ML estimates:

ML-r2SCAN+rVV10 with HSE06 band edges gives Fm-3m Au(111) on P212121 BaSiO3(001) (remark: this method failed a lab check) a Schottky barrier height for electrons of 3.7 eV. ML-r2SCAN+rVV10 with HSE06 band edges predicts that cubic Pt(100) on top of cubic KF(100) (remark: this method failed a lab check) has a Schottky barrier height for electrons of 4.5 eV. ML-r2SCAN+rVV10 with HSE06 band edges gives I4/mmm ZrH2(101) on Fm-3m CaO(100) (remark: this method failed a lab check) a Schottky barrier height for electrons of 1.6 eV. ML-r2SCAN+rVV10 with HSE06 band edges predicts that hexagonal ScB2(0001) on top of orthorhombic InVO4(001) (remark: this method failed a lab check) has a Schottky barrier height for electrons of 0.6 eV. ML-r2SCAN+rVV10 with HSE06 band edges predicts that P42/mnm RuO2(100) on Pnma LaBO3(100), fit 4 (remark: this method failed a lab check) has a Schottky barrier height for electrons of 4.1 eV. ML-r2SCAN+rVV10 with HSE06 band edges predicts that hexagonal V2GaC(0001) on top of tetragonal Sr2ZnN2(110) (remark: this method failed a lab check) has a Schottky barrier height for electrons of 0.0 eV. ML-r2SCAN+rVV10 with HSE06 band edges gives monoclinic CuAl(001) on top of trigonal Pr2O2Se(01-11) (remark: this method failed a lab check; 4f levels left out) a Schottky barrier height for electrons of 0.9 eV. ML-r2SCAN+rVV10 with HSE06 band edges predicts that I4/mcm Ta2Ni(110) on P-3m1 Ag2BaS2(10-11) (remark: this method failed a lab check) has a Schottky barrier height for electrons of 0.0 eV. ML-r2SCAN+rVV10 with HSE06 band edges predicts that hexagonal Dy(0001) on top of trigonal CaO2H2(0001) (remark: this method failed a lab check; 4f levels left out) has a Schottky barrier height for electrons of 1.0 eV. ML-r2SCAN+rVV10 with HSE06 band edges gives Fm-3m Ir2P(111) on Ia-3 Sc2O3(110) (remark: this method failed a lab check) a Schottky barrier height for electrons of 2.6 eV. ML-r2SCAN+rVV10 with HSE06 band edges predicts that cubic FeCo(110) on top of rhombohedral AgScO2(01-12) (remark: this method failed a lab check) has a Schottky barrier height for electrons of 1.3 eV. ML-r2SCAN+rVV10 with HSE06 band edges predicts that cubic Pd(100) on top of tetragonal LaSF(001) (remark: this method failed a lab check) has a Schottky barrier height for electrons of 0.1 eV. ML-r2SCAN+rVV10 with HSE06 band edges gives hexagonal Mg(0001) on top of orthorhombic KNbO3(010), fit 3 (remark: this method failed a lab check) a Schottky barrier height for electrons of -0.2 eV. ML-r2SCAN+rVV10 with HSE06 band edges gives tetragonal NbIr(110) on top of tetragonal GeO2(100) (remark: this method failed a lab check) a Schottky barrier height for electrons of 0.1 eV. ML-r2SCAN+rVV10 with HSE06 band edges predicts that hexagonal TaB2(10-11) on top of monoclinic B4C(010) (remark: this method failed a lab check) has a Schottky barrier height for electrons of 2.3 eV. ML-r2SCAN+rVV10 with HSE06 band edges gives hexagonal Pt2Si3(0001) on top of rhombohedral Al2O3(0001) (remark: this method failed a lab check) a Schottky barrier height for electrons of 4.2 eV. ML-r2SCAN+rVV10 with HSE06 band edges predicts that tetragonal YSi2(103) on top of trigonal BaZnO2(0001), fit 2 (remark: this method failed a lab check) has a Schottky barrier height for electrons of 0.9 eV. ML-r2SCAN+rVV10 with HSE06 band edges gives Fm-3m HfC(100) on F-43m CdTe(110) (remark: this method failed a lab check) a Schottky barrier height for electrons of 0.5 eV. ML-r2SCAN+rVV10 with HSE06 band edges gives orthorhombic HfGe2(010) on top of cubic CdF2(110) (remark: this method failed a lab check) a Schottky barrier height for electrons of 0.0 eV. ML-r2SCAN+rVV10 with HSE06 band edges predicts that Fm-3m Ir(100) on R-3m KLaS2(10-14), fit 4 (remark: this method failed a lab check) has a Schottky barrier height for electrons of 1.0 eV. ML-r2SCAN+rVV10 with HSE06 band edges predicts that orthorhombic Nb2B3(010) on top of orthorhombic ZnO2H2(010) (remark: this method failed a lab check) has a Schottky barrier height for electrons of 0.7 eV. ML-r2SCAN+rVV10 with HSE06 band edges gives tetragonal In(110) on top of tetragonal Cu2CdGeSe4(001) (remark: this method failed a lab check) a Schottky barrier height for electrons of 0.0 eV. ML-r2SCAN+rVV10 with HSE06 band edges predicts that cubic CoSi(100) on top of cubic TiPtSn(100) (remark: this method failed a lab check) has a Schottky barrier height for electrons of 0.8 eV. ML-r2SCAN+rVV10 with HSE06 band edges gives cubic SrHg(110) on top of hexagonal Mg3BN3(10-10) (remark: this method failed a lab check) a Schottky barrier height for electrons of 0.5 eV.